Rough figures, taken from calculations and perturbed at random

At the approximate HSE06 level, N at an O site next to a missing Al atom in θ-Al2O3 (remark: N_O–v_Al can rearrange into a lower defect) shows a binding energy with pair and constituents neutral of 3.42 eV. According to approximate HSE06, one In atom in place of a host Si atom and the Ni_i defect on neighbouring sites in Si-I has a defect-pair binding energy for In_Si(0) + Ni_i(0) → In_Si–Ni_i(0) of 0.9 eV. According to approximate HSE06, the Nb_Hf-Sc_Hf complex in monoclinic HfO2 has a binding energy of the complex formed via Nb_Hf(-1) + Sc_Hf(-1) → Nb_Hf–Sc_Hf(-2) of 0.59 eV. At the approximate HSE06 level, a nearest-neighbor pair of silicon in place of one zirconium atom and gallium replacing a zirconium atom in monoclinic ZrO2 [P21/c] (remark: some electrons of Ga_Zr–Si_Zr(-3) may be the host's own; the host may rearrange around Ga_Zr–Si_Zr(-3); some electrons of Si_Zr(-2) may be the host's own) shows a binding energy (Fermi level at the conduction band's bottom) of -0.11 eV. At the approximate HSE06 level, Ga at a Si site next to a vacant Si site in 4H-SiC [P63mc] (remark: Ga_Si–v_Si can rearrange into a lower defect; v_Si can rearrange into a lower defect) shows a fixed-charge binding energy (q = -3) of -0.96 eV. At the approximate HSE06 level, a complex of interstitial O and interstitial O in α-quartz SiO2 shows a ε(+1/0) referenced to the valence band edge of 0.82 eV. According to approximate HSE06, the 1NN complex of a single F interstitial with the F interstitial in bixbyite In2O3 (remark: F_i–F_i(0) can rearrange into a lower defect; F_i–F_i can rearrange into a lower defect; F_i can rearrange into a lower defect) has a binding energy (positive if they attract) (F_i(0) + F_i(0) → F_i–F_i(0)) of 0.41 eV. At the approximate HSE06 level, the nearest-neighbour configuration of W on the Hf sublattice and N substituting for O in Hf0.5Zr0.5O2 in hafnia's polar orthorhombic form, with Hf and Zr in alternate (001) planes (remark: a level of N_O–W_Hf may be missing) shows an energy released by the reaction N_O(-1) + W_Hf(+2) → N_O–W_Hf(+1) of 1.2 eV. At the approximate r2SCAN level, Sn_int carrying total charge 0 in CaF2 [Fm-3m] (fluorite-type) (remark: r2SCAN's barrier changed by -0.34 eV from the smaller supercell to the larger, so it may not be converged in the cell's size) shows a migration barrier (in all three dimensions) of 0.95 eV. At the approximate HSE06 level, the C_N-C_N pair in wurtzite AlN shows a binding energy (positive if they attract) (Fermi level at the conduction band's bottom) of -0.62 eV. At the approximate HSE06 level, the C_B-Mg_B pair in cubic BN shows a stabilization energy of the pair in C_B(-1) + Mg_B(-1) → C_B–Mg_B(-2) of 0.22 eV. According to approximate HSE06, F at an interstitial site paired with one Li atom in place of a host Zn atom at nearest-neighbour distance in crystalline InGaZnO4, with Ga and Zn ordered in rows (remark: Li_Zn–F_i can rearrange into a lower defect; F_i can rearrange into a lower defect) has a binding energy for E_F pinned at the conduction band's bottom of -0.15 eV.